Estimates for ideal, clean interfaces

1. palladium(111)/BaNbO3(110) stack: ML-predicted r2SCAN+rVV10 work of separation 1.99 J/m^2